Estimates for ideal, clean interfaces

| Crystal | Method | Remark | Result |
|---|---|---|---|
| rock salt-type VN(110) with a Fe(110) overlayer | surrogate r²SCAN+rVV10 | this method has passed no lab check, and failed one on pairs that react | reversible work per unit area to separate the interface into two free surfaces 4.2 J/m2 |
| Sn(110) [I41/amd]/Bi2O2Te(112) [I4/mmm] stack | surrogate r²SCAN+rVV10 | this method failed a lab check: work of separation | work per unit area to separate the interface into two free surfaces 0.6 J/m2 |
| PrPt2(100) [Fd-3m]/Ti(10-11) [P63/mmc] stack | surrogate r²SCAN+rVV10 | - | work per unit area to separate the interface into two free surfaces 4.1 J/m2 |
| BaZnF4(110) [Cmc21]/As2Te3(001) [C2/m] stack | surrogate r²SCAN+rVV10 | - | work per unit area to separate the interface into two free surfaces 0.3 J/m2 |
| CuAl(001) [C2/m]/ScF3(110) [Pm-3m] stack | surrogate r²SCAN+rVV10 | this method failed a lab check: work of separation | work per unit area to separate the interface into two free surfaces 0.8 J/m2 |
| B6P(01-12) [R-3m]/LiO(0001) [P63/mmc] stack | surrogate r²SCAN+rVV10 | - | work per unit area to separate the interface into two free surfaces 1.4 J/m2 |
| LiI(110) [Fm-3m]/LiAlGe(110) [F-43m] stack | surrogate r²SCAN+rVV10 | - | work per unit area to separate the interface into two free surfaces 0.7 J/m2 |
| LiTl(100) [Pm-3m]/Pt2Ge(10-10) [P-62m] stack | surrogate r²SCAN+rVV10 | - | work per unit area to separate the interface into two free surfaces 2.3 J/m2 |
| P63/mmc Pt2Si3(0001) on P-3m1 ZrSe2(0001) | surrogate r²SCAN+rVV10 | this method failed a lab check: work of separation | work per unit area to separate the interface into two free surfaces 1.3 J/m2 |
| Mo5Si3(100) [I4/mcm]/Be(10-10) [P63/mmc] stack | surrogate r²SCAN+rVV10 | - | work per unit area to separate the interface into two free surfaces 4 J/m2 |
| Im-3m Ta(100) on Cmcm YSi(111) | surrogate r²SCAN+rVV10 | - | work per unit area to separate the interface into two free surfaces 2.9 J/m2 |
| P63/mmc Re(0001) on Pm-3n Nb3Ge(100) | surrogate r²SCAN+rVV10 | - | work per unit area to separate the interface into two free surfaces 4.5 J/m2 |
| Ti3B4(001) [Immm]/FeAs2(001) [Pnnm] stack | surrogate r²SCAN+rVV10 | this method failed a lab check: work of separation | work per unit area to separate the interface into two free surfaces 3.1 J/m2 |
| YGe3(010) [Cmcm]/KMgF3(100) [Pm-3m] stack | surrogate r²SCAN+rVV10 | this method failed a lab check: work of separation | work per unit area to separate the interface into two free surfaces 1.1 J/m2 |
| B-terminated rhombohedral MoB2-type MoB2(0001) with a CuAu(101) overlayer | surrogate r²SCAN+rVV10 | this method has passed no lab check, and failed one on pairs that react | reversible work per unit area to separate the interface into two free surfaces 2.6 J/m2 |
| ZrOS(100) [P213]/RuAl2(001) [Fddd] stack | surrogate r²SCAN+rVV10 | - | work per unit area to separate the interface into two free surfaces 1.8 J/m2 |